Estimated by a model fitted to DFT

Calculations on Zn3Mo2O9(001) grown on RbYS2(0001) with surrogate r2SCAN+rVV10 yield a work per unit area to separate the interface into two free surfaces of 0.46 J/m².
Calculations on Pna21 BeSiN2(100) on P4/mbm RbAlF4(111) with surrogate r2SCAN+rVV10 yield a work per unit area to separate the interface into two free surfaces of 1.1 J/m².